Estimated by a model fitted to DFT

Within estimated r2SCAN+rVV10, the Y(0001)/SiC(110) (zinc blende type) interface (remark: this method failed its lab check) is found to have a work of separation of 3.55 J m⁻². NiO(100) (Fm3̄m) grown on RbN₃(112) (I4/mcm) was studied in estimated r2SCAN+rVV10, where its work of separation equals 0.69 J m⁻². ScNbO₄(110) (P2/c) grown on BaTe(100) (Fm3̄m) was studied in estimated r2SCAN+rVV10, where its work of separation equals 0.61 J m⁻². Ni₃Se₂(101̄1) (R32) grown on TbAs(100) (Fm3̄m) was studied in estimated r2SCAN+rVV10, where its work of separation equals 1.4 J m⁻².